Estimated by a model fitted to DFT

monoclinic zirconium dioxide, defect pair of vanadium in an interstitial position and vanadium in an interstitial position by surrogate HSE06 hybrid DFT (remark: shallow levels aren't counted) -> E(+4/+3) - E_VBM 2.67 eV
2H-MoS2 (P63/mmc), nearest-neighbour pair of one Cl atom in place of a host S atom and a single Zn atom replacing Mo by estimated HSE06 (remark: shallow levels aren't counted) -> transition level for 0/-1 relative to the VBM 0.25 eV
β-Si3N4, Si monovacancy and a single Mn atom replacing Si side by side by surrogate HSE06 (remark: shallow levels aren't counted) -> thermodynamic charge transition level (-4/-6) from the valence band 4.45 eV
HfO2 (Pca21), Lu_Hf-N_O complex by ML-HSE06 (remark: shallow levels aren't counted) -> +1/0 thermodynamic level (from VBM) 1.97 eV
HfZrO4 (Pc), Ag_Zr-F_O pair, an ordered alloy by ML-predicted HSE06 (remark: shallow levels aren't counted) -> E(+1/0) − E_VBM 0.65 eV
Ge-I, single Li interstitial adjacent to F substituting for Ge by ML-estimated HSE06 (remark: shallow levels aren't counted) -> position of the +1/0 level above the VBM 0.23 eV
C (Fd-3m), Li at a site normally held by C in the first coordination shell of the O interstitial by ML-predicted HSE06 (remark: shallow levels aren't counted) -> +1/0 level relative to the VBM 1.1 eV
HfSiO4 (I41/amd), Re on Hf's site next to a vacancy of Si by surrogate HSE06 (remark: shallow levels aren't counted) -> thermodynamic +3/+2 level above the valence band 0.64 eV